Estimated by a model fitted to DFT

- strontium nitride iodide (0001)/RbSmSe2(10-14) interface: ML-estimated r2SCAN+rVV10 separation work 0.2 J/m²
- niobium diarsenide (001)/pentamolybdenum trisilicide (100) interface: ML-estimated r2SCAN+rVV10 separation work 3.86 J/m²
- platinum manganese (001)/Cu3Au(110) interface: ML-estimated r2SCAN+rVV10 separation work 3.12 J/m²
- Im-3m Nb(110) on P4132 Ta3Al2C(110): ML-estimated r2SCAN+rVV10 separation work 4 J/m²